According to ML-r²SCAN, ScCuAuAl₂ (P4/nmm) has a shear modulus of elasticity of 41.3 GPa.

At the ML-r²SCAN level, Y₇HgZr₈N₁₆ (P1̄) shows a shear modulus of elasticity of 136 GPa.

At the ML-r²SCAN level, NbPO₄ (Pbcn) shows a shear modulus of elasticity of 65 GPa.

At the ML-r²SCAN level, Ba₅Ge₂Pb₃O₁₅ (Cm) shows a shear modulus of elasticity of 38.9 GPa.

According to ML-r²SCAN, CrMn₄Ga (C2/m) has a shear modulus of elasticity of 60 GPa.

At the ML-r²SCAN level, Sn6Ga3O (Cmc21) shows a shear modulus of elasticity of 16.8 GPa.

At the ML-r²SCAN level, LaCoAs2 (Cmmm) shows a shear modulus of elasticity of 56 GPa.

According to ML-r2SCAN+rVV10, Na₃V₅O₁₄ (P31m) has a shear modulus of elasticity of 29.4 GPa.

At the ML-r²SCAN level, NaGa3Ru2Se4 (Cmmm) shows a shear modulus of elasticity of 32.8 GPa.

According to ML-r²SCAN, Sc3Nb4In6W8 (I4/mmm) has a shear modulus of elasticity of 61 GPa.

At the ML-r²SCAN level, YTb₂Co₄Ge₄ (P4̄m2) shows a shear modulus of elasticity of 62 GPa.

At the ML-r²SCAN level, Hf₁₅PdSi₁₆ (Cm) shows a shear modulus of elasticity of 87 GPa.

At the ML-r²SCAN level, AgPd₅Se₈ (F4̄3m) shows a shear modulus of elasticity of 16.0 GPa.

According to ML-r²SCAN, PdSn₄P₂ (P2/m) has a shear modulus of elasticity of 28.8 GPa.

According to ML-r²SCAN, Sc₆IrGa₂ (Immm) has a shear modulus of elasticity of 42.3 GPa.

At the ML-r2SCAN+U level, FeInWO6 (P-31c) shows a shear modulus of elasticity of 81 GPa.